CoIn₂Se₄ in #82; ML-r2SCAN and PBEsol+U; (k_t²)_max: 0.5 %